Estimates for ideal, clean interfaces

Q: What does estimated r2SCAN+rVV10 give for an In$_2$O$_3$(110)/B$_6$P(10$\bar{1}$1) stack?
A: The W$_{sep}$ is 2.75 J/m^2.

Q: What does estimated r2SCAN+rVV10 give for a RuAl(110)/KCl(110) stack (remark: this method failed a lab check: work of separation)?
A: The W$_{sep}$ is 0.62 J/m^2.

Task: estimate the estimated r2SCAN+rVV10 result for Rh(001) on lithiophosphate-type Li$_3$PO$_4$(010) (remark: this method failed a lab check: a work of adhesion's change between two substrates).
Answer: W$_{sep}$ 0.82 J/m^2

Task: estimate the estimated r2SCAN+rVV10 result for a LiO(0001)/Cu$_3$VSe$_4$(110) stack.
Answer: W$_{sep}$ 0.76 J/m^2

Q: What does estimated r2SCAN+rVV10 give for a Ti$_2$O(01$\bar{1}$1)/YAg(110) stack?
A: The W$_{sep}$ is 2.15 J/m^2.

Q: What does estimated r2SCAN+rVV10 give for a Ta$_2$Ni(110)/Mg(0001) stack?
A: The W$_{sep}$ is 2.89 J/m^2.

Q: What does estimated r2SCAN+rVV10 give for a Ga(111)/Ba$_4$Ta$_2$O$_9$(10$\bar{1}$0) stack (remark: this method failed a lab check: work of separation)?
A: The W$_{sep}$ is 0.72 J/m^2.

Task: estimate the estimated r2SCAN+rVV10 result for a Ta$_2$C(01$\bar{1}$1)/ScPd$_3$(111) stack.
Answer: W$_{sep}$ 3.41 J/m^2

Task: estimate the estimated r2SCAN+rVV10 result for a Fe$_3$Al$_2$Si$_4$(010)/Pd$_3$Sn(111) stack.
Answer: W$_{sep}$ 3 J/m^2

Task: estimate the estimated r2SCAN+rVV10 result for a MgAg(110)/HgF$_2$(110) stack (remark: this method failed a lab check: work of separation).
Answer: W$_{sep}$ 3.84 J/m^2

Task: estimate the estimated r2SCAN+rVV10 result for a LaPb$_3$(111)/CaF$_2$(111) stack (remark: this method failed a lab check: work of separation).
Answer: W$_{sep}$ 0.44 J/m^2

Q: What does estimated r2SCAN+rVV10 give for a Li(110)/ferroelectric orthorhombic HfO$_2$(100) stack (remark: this method failed a lab check: work of separation)?
A: The W$_{sep}$ is 1.43 J/m^2.

Q: What does estimated r2SCAN+rVV10 give for an YN(100)/Ca$_2$Si(001) stack?
A: The W$_{sep}$ is 0.94 J/m^2.

Q: What does estimated r2SCAN+rVV10 give for an As(0001)/HfSi$_2$(010) stack?
A: The W$_{sep}$ is 1.8 J/m^2.

Q: What does estimated r2SCAN+rVV10 give for a LuTaO$_4$(010)/BaWO$_4$(101) stack?
A: The W$_{sep}$ is 0.61 J/m^2.

Q: What does estimated r2SCAN+rVV10 give for P-3m1 Ni2In3(10-10) on Pnma Pt2Ge3(001)?
A: The W$_{sep}$ is 2.25 J/m^2.

Task: estimate the estimated r2SCAN+rVV10 result for a PdGa(100)/P$_2$O$_5$(100) stack (remark: this method failed a lab check: work of separation).
Answer: W$_{sep}$ 0.27 J/m^2

Q: What does estimated r2SCAN+rVV10 give for a Ni$_3$P(100)/NdSe$_2$(100) stack (remark: this method failed a lab check: work of separation)?
A: The W$_{sep}$ is 1.87 J/m^2.

Q: What does estimated r2SCAN+rVV10 give for P63/mmc Os(0001) on P63/mmc Re(10-10)?
A: The W$_{sep}$ is 5.62 J/m^2.

Task: estimate the estimated r2SCAN+rVV10 result for Al(001) on NiGe(111) (MnP structure) (remark: this method has passed no lab check, and failed one on pairs that react).
Answer: W$_{sep}$ 2.14 J/m^2

Task: estimate the estimated r2SCAN+rVV10 result for a ZrSiS(001)/VFeSb(100) stack (remark: this method failed a lab check: work of separation).
Answer: W$_{sep}$ 1.57 J/m^2

Q: What does estimated r2SCAN+rVV10 give for P21212 Pd7Se4(010) on F-43m TiPtGe(110) (remark: this method failed a lab check: work of separation)?
A: The W$_{sep}$ is 2.81 J/m^2.

Task: estimate the estimated r2SCAN+rVV10 result for a CuAlTe$_2$(001)/AgIn$_5$Se$_8$(001) stack.
Answer: W$_{sep}$ 0.28 J/m^2

Task: estimate the estimated r2SCAN+rVV10 result for a Nb$_3$B$_4$(001)/LaSn$_3$(110) stack.
Answer: W$_{sep}$ 2.92 J/m^2

Q: What does estimated r2SCAN+rVV10 give for a W$_2$C(010)/Ca$_2$Ge(001) stack (remark: this method failed a lab check: work of separation)?
A: The W$_{sep}$ is 2.43 J/m^2.

Q: What does estimated r2SCAN+rVV10 give for C2/c Pd5B2(100) on P-3m1 HfS2(0001) (remark: this method failed a lab check: work of separation)?
A: The W$_{sep}$ is 1.16 J/m^2.

Task: estimate the estimated r2SCAN+rVV10 result for a Hf(0001)/NbAs(101) stack.
Answer: W$_{sep}$ 3.77 J/m^2

Q: What does estimated r2SCAN+rVV10 give for a Nb$_2$Se(001)/Y$_2$C(10$\bar{1}$4) stack?
A: The W$_{sep}$ is 1.72 J/m^2.

Task: estimate the estimated r2SCAN+rVV10 result for a TaAs(101)/Na$_2$PtO$_2$(001) stack (remark: this method failed a lab check: work of separation).
Answer: W$_{sep}$ 0.71 J/m^2

Task: estimate the estimated r2SCAN+rVV10 result for a MoB(001)/NbP(001) stack.
Answer: W$_{sep}$ 4.52 J/m^2

Q: What does estimated r2SCAN+rVV10 give for an Ag(111)/NbB$_2$(11$\bar{2}$0) stack?
A: The W$_{sep}$ is 2.34 J/m^2.

Q: What does estimated r2SCAN+rVV10 give for C2/m Ni3Sn4(100) on Pm-3m HoHg(100)?
A: The W$_{sep}$ is 3.21 J/m^2.